According to ML-r2SCAN, without spin-orbit coupling, over all directions, ZrNH (#216) has a mean electron mass of 0.53 m_e.
At the ML-r2SCAN level, V₂RbCO₇ (#4) shows a mean electron mass of 12.1 m_e.
According to ML-r2SCAN, Mo₂Na₃O₇Br (#194) has a mean electron mass of 6.9 m_e.
At the ML-r2SCAN+U level, CrCuKF₆ (#14) shows a mean electron mass of 14.2 m_e.
At the ML-r2SCAN level, Mo₂K₃O₆F₃ (#82) shows a mean electron mass of 5.0 m_e.
At the ML-r2SCAN level, manganese(II) bisulfate (#14) shows a mean electron mass of 0.58 m_e.
At the ML-r2SCAN+rVV10 level, AlCoBr₃Cl (#1) shows a mean electron mass of 24.5 m_e.
At the ML-r2SCAN+rVV10 level, diyttrium tritelluride (#12) shows a mean electron mass of 0.39 m_e.
At the ML-r2SCAN+rVV10 level, RbS₃ (#14) shows a mean electron mass of 1.60 m_e.
According to ML-r2SCAN, Bi2Ti3O9 (P21/m) has a mean electron mass of 1.72 m_e.
At the ML-r2SCAN level, TaSr₃LiO₆ (#167) shows a mean electron mass of 1.23 m_e.
According to ML-r2SCAN, HfGa₂RbO₈ (#12) has a mean electron mass of 7.3 m_e.
According to ML-r2SCAN, NbGaO₃ (#14) has a mean electron mass of 1.02 m_e.
According to ML-r2SCAN+U, Lu₅O₁₂F₃ (#1) has a mean electron mass of 3.2 m_e.
At the ML-r2SCAN level, RbInAs2O7 (P-1) shows a mean electron mass of 0.44 m_e.
According to ML-r2SCAN, AgZn2AlS4 (I-42m) has a mean electron mass of 0.229 m_e.
At the ML-r2SCAN+rVV10 level, C₁₄H₈N₆O₂ (#14) shows a mean electron mass of 5.0 m_e.
According to ML-r2SCAN, WBa₂O₃F₄ (#9) has a mean electron mass of 3.8 m_e.
At the ML-r2SCAN+rVV10 level, Rb₁₈Si₃Ag₂H₉I₁₇ (#7) shows a mean electron mass of 1.55 m_e.
According to ML-r2SCAN+rVV10, C₁₀H₁₂N₂SeS₂ (#2) has a mean electron mass of 4.0 m_e.
According to ML-r2SCAN+rVV10, TlErF4 (C2/c) has a mean electron mass of 0.82 m_e.
According to ML-r2SCAN+rVV10, Cu₂Sc₂Ba₃GeTe₂Se₆ (#14) has a mean electron mass of 0.68 m_e.
At the ML-r2SCAN level, AgTiTeN6 (C2/c) shows a mean electron mass of 1.18 m_e.
According to ML-r2SCAN+U, CrMnLiF₆ (#2) has a mean electron mass of 5.9 m_e.